Estimates, from a fitted model

# ML-estimated volume modulus [GPa]
Sr2ZnFeCl2O9 63
NdBeO₃ 168
Nb₀.₇₇Mo₀.₂₃ 190
MgAl2Si2O8 114
NdCuTe₂ClS₆ 32.4
DyZn4 (P4/mbm) 78
Tb₂Se₃ 75
YbGa2SnPd10 152
SmBi₀.₈Ga₀.₂ 61
BaOs₂P₂ 92
Mn0.75Fe0.25 118
Sr(PO2)2 41.5